To the reader: each result here is what a machine-learned model estimates the named functional would give, not a calculation or measurement. Some random noise has been added.

We consider the Rh(111)-on-MgF2(101) (rutile structure) interface carrying Cl impurities at 8.9e14 cm⁻² (remark: not checked against measurements), for which the ML-r2SCAN relaxed work of separation (cost per unit area of detaching the film, with the impurity on the more favourable face) is 0.1 J/m2.
Method: ML-r2SCAN; property: film-substrate work of separation (including relaxation, with the impurity remaining on the surface where it is more stable); structure: an interface holding 6.6e14 atoms/cm² of S between Nb(110) and SrO-ended SrTiO3(001) (cubic perovskite structure) (remark: not checked against measurements); value: about 0.5 J/m2.
The ML-HSE06 result for the pair stabilization energy (energy saved by combining two neutral defects into a neutral complex) of Li at an interstitial site and Fe at a site normally held by Si side by side in α-quartz SiO2 is about 6.17 eV.
ML-HSE06 puts the neutral binding energy (referenced to the two isolated neutral defects, positive if pairing is favoured) for a defect pair in rutile GeO2 with the Ag interstitial next to a single Pd interstitial at 1.0 eV.
ML-r2SCAN | a single Te atom replacing Si at the junction of ZrSi2 and Si(110) (remark: an idealized interface) | segregation energy (final minus initial energy as the dopant leaves the semiconductor interior for the best interface site) | -2.32 eV
